Properties predicted by machine learning for possibly hypothetical materials (not calculations)

CaSnTeO6 (space group P-31c) | ML-r²SCAN | E_g (r2SCAN, no SOC): 3.5 eV
RbNa2ScCl6 (space group R3) | ML-r²SCAN | E_g (r2SCAN, no SOC): 4.6 eV
FrCl4Br (space group C2/m) | ML-r²SCAN | E_g (r2SCAN, no SOC): 2.5 eV
CsBe2(BO3)Cl2 (space group R32) | ML-r²SCAN | E_g (r2SCAN, no SOC): 6.1 eV
Rb6SeO6 (space group Pna21) | ML-r²SCAN | E_g (r2SCAN, no SOC): 1.8 eV
NaC3O4N (space group Pbca) | ML-r²SCAN | E_g (r2SCAN, no SOC): 1.6 eV
Rb2ZrI5Br (space group I4mm) | ML-r²SCAN | E_g (r2SCAN, no SOC): 1.8 eV
LaBi3Se6 (space group P21/m) | ML-r²SCAN | E_g (r2SCAN, no SOC): 1.3 eV
Ba2HfSe2Te2 (space group I4/mmm) | ML-r²SCAN | E_g (r2SCAN, no SOC): 0.4 eV
HfNH (space group F-43m) | ML-r²SCAN | E_g (r2SCAN, no SOC): 2.3 eV
Ba3Mn2RuO13 (space group P-1) | ML-r²SCAN | E_g (r2SCAN, no SOC): 0.6 eV
Si4H14Cl2N2Sn (space group P21/c) | ML-r²SCAN | E_g (r2SCAN, no SOC): 4.1 eV
BaSrCaWO6 (space group Cm) | ML-r²SCAN | E_g (r2SCAN, no SOC): 3.4 eV
NaSrLaB6O12 (space group R3) | ML-r²SCAN | E_g (r2SCAN, no SOC): 5.7 eV
Ca11Si4O18S (space group I4/mmm) | ML-r²SCAN | E_g (r2SCAN, no SOC): 4.3 eV
RbPa(PO4)2 (space group P-3m1) | ML-r²SCAN | E_g (r2SCAN, no SOC): 2.9 eV
HgIn2Te3I2 (space group C2) | ML-r²SCAN | E_g (r2SCAN, no SOC): 1.4 eV
LiMgCoO4F (space group C2/c) | ML-r²SCAN | E_g (r2SCAN, no SOC): 0.6 eV
BaSnSeO6 (space group P312) | ML-r²SCAN | E_g (r2SCAN, no SOC): 3.0 eV
Ba2Sn(VO)2(PO4)4 (space group Pc) | ML-r²SCAN | E_g (r2SCAN, no SOC): 1.5 eV
CaGeV2O8 (space group C2/m) | ML-r²SCAN | E_g (r2SCAN, no SOC): 3.3 eV
Fr2AgSbCl6 (space group Fm-3m) | ML-r²SCAN | E_g (r2SCAN, no SOC): 1.6 eV
Cs3Cd2SrCl9 (space group P-3m1) | ML-r²SCAN | E_g (r2SCAN, no SOC): 3.8 eV
Sr4SbAsI2 (space group P2/m) | ML-r²SCAN | E_g (r2SCAN, no SOC): 1.4 eV
ZrCd3I6N2O23 (space group P-1) | ML-r²SCAN | E_g (r2SCAN, no SOC): 3.5 eV
InAsS4 (space group P2/m) | ML-r²SCAN | E_g (r2SCAN, no SOC): 0.3 eV
Cs2O (space group Fm-3m) | ML-r²SCAN | E_g (r2SCAN, no SOC): 1.8 eV
Na2TaNbO6 (space group P21212) | ML-r²SCAN | E_g (r2SCAN, no SOC): 3.3 eV
NaBrCl6 (space group C2/m) | ML-r²SCAN | E_g (r2SCAN, no SOC): 2.3 eV
C2H10ClN2Se2P (space group P21) | ML-r²SCAN | E_g (r2SCAN, no SOC): 3.0 eV
Tl3ErSe3 (space group P21/m) | ML-r²SCAN (remark: 4f levels left out) | E_g (r2SCAN, no SOC): 1.1 eV
AlInWO6 (space group P21/m) | ML-r²SCAN | E_g (r2SCAN, no SOC): 3.0 eV